ML-r2SCAN+rVV10 predicts that Co (0001)/B-terminated rhenium diboride-type ReB2 (0001) (remark: this method failed a lab check) has a work of separation (WoS) of 3.6 J/m². ML-r2SCAN+rVV10 predicts that Na (110)/anti-anatase-type Mo2N (101) (remark: this method failed a lab check) has a work of separation (WoS) of 1.3 J/m². ML-r2SCAN+rVV10 gives Nb (110)/fluorite-type PbF2 (110) (remark: this method failed a lab check) a work of separation (WoS) of 1.5 J/m². ML-r2SCAN+rVV10 predicts that Na (110)/rock salt-type LiCl (001) (remark: this method failed a lab check) has a work of separation (WoS) of 0.2 J/m². ML-r2SCAN+rVV10 predicts that Ni (111)/Si-terminated W5Si3-type W5Si3 (110) (remark: this method failed a lab check) has a work of separation (WoS) of 4.0 J/m². ML-r2SCAN+rVV10 gives TiN (001)/orthorhombic perovskite-type CaTiO3 (100) (remark: this method failed a lab check) a work of separation (WoS) of 1.4 J/m². ML-r2SCAN+rVV10 predicts that Cu (111)/Si3N4 (0001) (β-silicon nitride type) (remark: this method failed a lab check) has a work of separation (WoS) of 1.7 J/m². ML-r2SCAN+rVV10 predicts that Pb (111)/bismite-type Bi2O3 (−101) (remark: this method failed a lab check) has a work of separation (WoS) of 0.4 J/m². ML-r2SCAN+rVV10 predicts that Au(111) on Ta2O5(110) (B-type pentoxide structure) (remark: this method failed a lab check) has a work of separation (WoS) of 0.7 J/m². ML-r2SCAN+rVV10 gives Pb (001)/ilmenite-type ZnTiO3 (10−14) (remark: this method failed a lab check) a work of separation (WoS) of 0.4 J/m². ML-r2SCAN+rVV10 gives Ir(111) on V2O5(001) (shcherbinaite structure) (remark: this method failed a lab check) a work of separation (WoS) of 0.8 J/m². ML-r2SCAN+rVV10 predicts that La (111)/lithiophosphate-type Li3PO4 (010) (remark: this method failed a lab check) has a work of separation (WoS) of 0.7 J/m². ML-r2SCAN+rVV10 gives CoAl(110) on LaAlO3(10−10) (rhombohedral perovskite structure) (remark: this method failed a lab check) a work of separation (WoS) of 1.1 J/m². ML-r2SCAN+rVV10 gives Be(0001) on NbB(010) (CrB structure) (remark: this method failed a lab check) a work of separation (WoS) of 4.0 J/m². ML-r2SCAN+rVV10 predicts that Cr(110) on TiSi-ended Ti5Si3(0001) (Mn5Si3 structure) (remark: this method failed a lab check) has a work of separation (WoS) of 3.7 J/m². ML-r2SCAN+rVV10 gives Zn (0001)/monazite-type LaPO4 (010) (remark: this method failed a lab check) a work of separation (WoS) of 0.4 J/m². ML-r2SCAN+rVV10 gives Pt(111) on YF3(111) (β-YF3 structure) (remark: this method failed a lab check) a work of separation (WoS) of 0.6 J/m². ML-r2SCAN+rVV10 gives Pt (111)/molybdenum disilicide-type MoSi2 (101) (remark: this method failed a lab check) a work of separation (WoS) of 4.5 J/m². ML-r2SCAN+rVV10 predicts that Bi (0001)/rock salt-type MgO (110) (remark: this method failed a lab check) has a work of separation (WoS) of 0.5 J/m². ML-r2SCAN+rVV10 predicts that Au (001)/rock salt-type KCl (110) (remark: this method failed a lab check) has a work of separation (WoS) of 0.4 J/m². ML-r2SCAN+rVV10 predicts that Ta (110)/rock salt-type SrO (001) (remark: this method failed a lab check) has a work of separation (WoS) of 1.3 J/m². ML-r2SCAN+rVV10 gives TiN (001)/Ga-terminated 211 MAX-type Ti2GaC (0001) (remark: this method failed a lab check) a work of separation (WoS) of 1.6 J/m². ML-r2SCAN+rVV10 predicts that K (110)/B-type pentoxide-type Nb2O5 (111) (remark: this method failed a lab check) has a work of separation (WoS) of 1.1 J/m². ML-r2SCAN+rVV10 predicts that CuAu (101)/antifluorite-type Na2O (111) (remark: this method failed a lab check) has a work of separation (WoS) of 0.6 J/m². ML-r2SCAN+rVV10 predicts that Co(0001) on Si-ended V3Si(111) (A15 structure) (remark: this method failed a lab check) has a work of separation (WoS) of 4.1 J/m². ML-r2SCAN+rVV10 predicts that Ta (110)/MnP-type IrSi (011) (remark: this method failed a lab check) has a work of separation (WoS) of 4.5 J/m². ML-r2SCAN+rVV10 gives Sb (0001)/Zr-terminated orthorhombic perovskite-type SrZrO3 (101) (remark: this method failed a lab check) a work of separation (WoS) of 0.4 J/m². ML-r2SCAN+rVV10 gives CuZn(110) on MgCO3(10−14) (calcite structure) (remark: this method failed a lab check) a work of separation (WoS) of 0.4 J/m². ML-r2SCAN+rVV10 gives Pt (111)/Mn5Si3-type Ti5Si3 (10−10) (remark: this method failed a lab check) a work of separation (WoS) of 5.3 J/m². ML-r2SCAN+rVV10 predicts that Cr (110)/GeO2 (100) (rutile type) (remark: this method failed a lab check) has a work of separation (WoS) of 2.8 J/m². ML-r2SCAN+rVV10 gives Al (111)/rock salt-type ZrC (001) (remark: this method failed a lab check) a work of separation (WoS) of 2.1 J/m². ML-r2SCAN+rVV10 gives Cu (001)/rock salt-type TiC (001) (remark: this method failed a lab check) a work of separation (WoS) of 2.6 J/m².